Surrogate-model predictions

Compound, Method, Remark, Work of separation [J/m²]
TbN(100) [Fm-3m]/BaGeF6(01-12) [R-3m], surrogate r2SCAN+rVV10, -, 0.9
CuAlTe2(001) [I-42d]/MoS2(0001) [R3m], surrogate r2SCAN+rVV10, -, 0.2
Bi2O2Se(101) [I4/mmm]/YCuS2(001) [Pnma], surrogate r2SCAN+rVV10, -, 0.5
RuAl(110) [Pm-3m]/Rh2P(111) [Fm-3m], surrogate r2SCAN+rVV10, -, 3.2
Pnma Cr3C2(101) on Pm-3m BaMoO3(110), surrogate r2SCAN+rVV10, -, 2.5
CoGe(100) [C2/m]/Rh(111) [Fm-3m], surrogate r2SCAN+rVV10, -, 3.9
Ac(111) [Fm-3m]/SnSe2(0001) [P-3m1], surrogate r2SCAN+rVV10, this method failed a lab check: work of separation, 2.8
P-6m2 WC(10-10) on Pm-3m NbO(110), surrogate r2SCAN+rVV10, -, 2.5
TiAl(110) [P4/mmm]/PtSn(10-11) [P6_3/mmc], surrogate r2SCAN+rVV10, -, 3.1
ScNi2(111) [Fd-3m]/Ni3Ge(111) [Pm-3m], surrogate r2SCAN+rVV10, -, 4.2
Cu3Sn(001) [Pmmn]/PtS(101) [P4_2/mmc], surrogate r2SCAN+rVV10, this method failed a lab check: work of separation, 1.5
Pm-3m ScPd3(111) on Pmc21 AlGaN2(100) [wurtzite (11-20)], surrogate r2SCAN+rVV10, this method failed a lab check: work of separation, 2.2
Mo5Si3(110) [I4/mcm]/Lu(0001) [P6_3/mmc], surrogate r2SCAN+rVV10, -, 3.7
Pt(100) [Fm-3m]/HfO2(001) [Pbca], surrogate r2SCAN+rVV10, this method failed a lab check: work of separation, 1.6
Mg(10-10) [P6_3/mmc]/CsBr(110) [Pm-3m], surrogate r2SCAN+rVV10, this method failed a lab check: work of separation, 0.2
Im-3m Mo(110) on Pnma K2SO4(001), surrogate r2SCAN+rVV10, this method failed a lab check: work of separation, 0.5
Hf5Te4(110) [I4/m]/Pt(110) [Fm-3m], surrogate r2SCAN+rVV10, -, 3.2
HoTe(100) [Fm-3m]/ZrC(100) [Fm-3m], surrogate r2SCAN+rVV10, -, 1.2
TiB(001) [Pnma]/Co(111) [Fm-3m], surrogate r2SCAN+rVV10, -, 4.6
R-3m TlBiTe2(0001) on R-3m Bi2Te2Se(0001), surrogate r2SCAN+rVV10, -, 0.3
LaMg3(111) [Fm-3m]/Li2Te(111) [Fm-3m], surrogate r2SCAN+rVV10, this method failed a lab check: work of separation, 0.7
PrAlO3(10-14) [R-3c]/HfO2(010) [Pbca], surrogate r2SCAN+rVV10, -, 2.4
P-6m2 TaN(10-10) on I41/amd Mo2N(101), surrogate r2SCAN+rVV10, -, 3.2
P-43m Cu3TaTe4(110) on Pnma SrZrO3(001), surrogate r2SCAN+rVV10, -, 0.8